Estimated by a model fitted to DFT

Task: estimate the estimated r2SCAN+rVV10 result for cubic HoMg (110) on top of cubic LiBr (100) (remark: this method failed a lab check: work of separation).
Answer: W_sep 0.4 J m⁻²

Task: estimate the estimated r2SCAN+rVV10 result for hexagonal TaB₂ (10-11) on top of cubic ZrW₂ (110).
Answer: W_sep 4.6 J m⁻²

Q: What does estimated r2SCAN+rVV10 give for hexagonal MnSb (10-10) on top of tetragonal BaSrTi₂O₆ (100) [perovskite (110)] (remark: this method failed a lab check: work of separation)?
A: The W_sep is 1 J m⁻².

Task: estimate the estimated r2SCAN+rVV10 result for orthorhombic Nb₂C (100) on top of cubic YNi₂ (100).
Answer: W_sep 3.8 J m⁻²

Q: What does estimated r2SCAN+rVV10 give for a Pt₃Sn (111)/MgO (001) (rock salt structure) stack (remark: this method failed a lab check: a work of adhesion's change between two substrates)?
A: The W_sep is 0.8 J m⁻².

Q: What does estimated r2SCAN+rVV10 give for hexagonal Ti₅Si₃ (10-10) on top of cubic LaMg₂ (110)?
A: The W_sep is 2.4 J m⁻².

Q: What does estimated r2SCAN+rVV10 give for rhombohedral PtTe (0001) on top of orthorhombic Pd₃Te₂ (021)?
A: The W_sep is 1.1 J m⁻².

Task: estimate the estimated r2SCAN+rVV10 result for tetragonal PdHg (101) on top of orthorhombic NiSi (001).
Answer: W_sep 2.5 J m⁻²

Task: estimate the estimated r2SCAN+rVV10 result for a Cd (0001)/B-terminated W₂B (001) (CuAl2 structure) stack (remark: this method has passed no lab check, and failed one on pairs that react).
Answer: W_sep 1.7 J m⁻²

Q: What does estimated r2SCAN+rVV10 give for rhombohedral RbTbSe₂ (10-14) on top of orthorhombic LaLuO₃ (111)?
A: The W_sep is 1 J m⁻².

Task: estimate the estimated r2SCAN+rVV10 result for hexagonal Ru (0001) on top of cubic NdCd (111).
Answer: W_sep 3.5 J m⁻²

Task: estimate the estimated r2SCAN+rVV10 result for orthorhombic TaB (010) on top of monoclinic MgV₂O₆ (001) (remark: this method failed a lab check: work of separation).
Answer: W_sep 3.1 J m⁻²